Estimates from a network trained on simulations

With ML-r²SCAN, we obtain for V_O^0 in potassium actinium tantalum oxide (KAc2TaO6) (space group No. 12) (O-rich) a defect formation energy of 6.53 eV.